Surrogate-model predictions

monoclinic ZrO2 (space group P21/c), nitrogen substituting for oxygen next to phosphorus on the zirconium site
functional: ML-predicted HSE06
pair binding energy (N_O(+5) + P_Zr(+1) → N_O–P_Zr(+6)): 1.05 eV

wurtzite BeO, interstitial As atoms, q = 0
functional: ML-r2SCAN
activation energy for migration: 1.15 eV